compound & method & remark & result \\
\hline
Sr2TiO4(001)/TiO2(100) [P4_2/mnm] & ML-r2SCAN+rVV10 with HSE06 band edges & - & valence band lineup (Sr2TiO4 measured from TiO2) 2.3 eV \\
Gd3GaO6(110)/Ca2Ge(100), fit 2 & ML-r2SCAN+rVV10 with HSE06 band edges & 4f levels left out & valence band lineup (Gd3GaO6 measured from Ca2Ge) -4.3 eV \\